All values below are estimates from a machine-learned model of what the named method would give, not calculations or measurements. Some random noise has been added.

Going by ML-predicted HSE06, the binding energy E_b (isolated defects minus complex) for neutral defects for Al on Si's site next to Cr on Si's site in zinc-blende SiGe (F-43m, an ordered alloy) should be 0.2 eV.
Checked the ML-predicted HSE06 pair binding energy (positive = bound) for neutral defects for the Ge_Si–Te_Si center in Si-I and got about 0.3 eV.
The ML-predicted r²SCAN value of the impurity-modified work of separation for a layer of Ag (001) on a substrate of SiO₂ (0001) (quartz structure) with Mn at 0.83 monolayer coverage sandwiched between them (remark: not checked against measurements) is 0.2 J/m^2.
Result for a Ni interstitial defect next to a Fe interstitial defect (Ni_i–Fe_i) in diamond cubic Si (Fd-3m, no. 227), ML-predicted HSE06 level, complex binding energy for neutral defects (> 0 is attractive): 1.19 eV.
Note that the ML-predicted r²SCAN segregation energy (dopant energy at the best interface site minus that inside the semiconductor) for an interface between YPt₂ and Si (110) containing substitutional Al (remark: an idealized interface) is -1.6 eV.
With ML-predicted r²SCAN, the relaxed work of separation (cost per unit area of detaching the film, with the impurity on the more favourable face) for Pd-terminated PdCoO₂ (0001) (delafossite structure) coated with Ni (001), with C at 0.56 monolayer coverage at the boundary (remark: not checked against measurements) is 3.72 J/m^2.
The pairing energy (positive means attraction) for neutral defects that ML-predicted HSE06 assigns to Ag on Si's site next to interstitial Ti in diamond cubic Si (Fd-3m) is 2.0 eV.
Using ML-predicted HSE06, we find that the E_bind (neutral defects, positive means attraction) for the B–Ag complex (B_Ge–Ag_Ge) in zincblende SiGe (F-43m, alloy with ordered site occupancy) is 0.3 eV.
The association energy (neutral defects, energy released on pairing) that ML-predicted HSE06 assigns to a F_i-F_i pair in diamond-cubic germanium (Fd-3m) is 0.9 eV.
The table lists the ML-predicted HSE06 binding energy of the complex for neutral pair from neutral constituents (energy released on pairing) for the niobium–cobalt complex (Nb_i–Co_i) in diamond-cubic Ge (Fd-3m, no. 227) as 1.3 eV.
If you need the E_bind (energy cost of separating the pair) for neutral pair from neutral constituents for a Ta–Ta defect pair (Ta_i–Ta_i) in 3C-SiC, ML-predicted HSE06 gives about 2.8 eV.
Using ML-predicted r²SCAN, we find that the dopant segregation energy for As substituting for Si at the junction of ErSi and Si (110) (remark: an idealized interface) is about -1.07 eV.
Our ML-predicted HSE06 estimate of the binding energy (positive if they attract) (between neutral defects) for F on P's site next to N on P's site in zinc-blende InP (F-43m) is 0.6 eV.
The table lists the ML-predicted r²SCAN impurity-modified work of separation for the Re (0001)/TaN-terminated TaN (112̄1) (ε-TaN structure) boundary decorated with 1.2e15 atoms/cm² of S (remark: not checked against measurements) as 1.4 J/m^2.
